# Values estimated by a neural network for known or invented materials

ML-r2SCAN meta-GGA predicts that monoclinic Mn₂Ge₃ in C2/m has a stiffness coefficient c66 of 55.2 GPa.
ML-r2SCAN meta-GGA predicts that tetragonal CuMgAgF₆ in P4₂nm has a stiffness coefficient c66 of 81.9 GPa.
ML-r2SCAN meta-GGA predicts that Mg5TaN6 in C2/m has a stiffness coefficient c66 of 109.7 GPa.
ML-r2SCAN meta-GGA gives orthorhombic SrErPd₂Au₄ in Amm2 a stiffness coefficient c66 of 40.8 GPa.
ML-r2SCAN meta-GGA gives CaIr4Sn6 in I-42m a stiffness coefficient c66 of 41.8 GPa.
ML-r2SCAN meta-GGA gives triclinic CdTm(SeS₄)₂ in P-1 a stiffness coefficient c66 of 13.9 GPa.
ML-r2SCAN meta-GGA gives orthorhombic Zn₄SbPN₆ in Imm2 a stiffness coefficient c66 of 75.6 GPa.
ML-r2SCAN+rVV10 predicts that tetragonal AgCuCdScSe₄ in I-4 has a stiffness coefficient c66 of 13.2 GPa.